Estimated by a model fitted to DFT

## monoclinic HfO2 (P21/c), Cd_Hf substitutional defect immediately neighbouring Zr substituting for Hf
ML-HSE06 results
binding energy for all-neutral constituents: 0.07 eV